Machine-learning estimates, not calculations

3C-SiC in F-43m, C on Si's site next to Ge on C's site by estimated HSE06 hybrid DFT → binding energy (positive if they attract) (Fermi level at the valence band's top) 1.85 eV
bixbyite In2O3 in Ia-3, no. 206, Co_i–Cu_i center by surrogate HSE06 hybrid DFT → binding energy (positive if they attract) (Co_i(+1) + Cu_i(+1) + 2 e⁻ → Co_i–Cu_i(0)) 0.07 eV
quartz-type GeO2, C_O–Y_Ge center by ML-predicted HSE06 hybrid DFT → binding energy (positive if they attract) (C_O(+3) + Y_Ge(+1) → C_O–Y_Ge(+4)) 3.89 eV
zinc-blende GaAs, Cl_As–v_As center by ML-predicted HSE06 hybrid DFT → binding energy (positive if they attract) (Fermi level at the valence band's top) -0.27 eV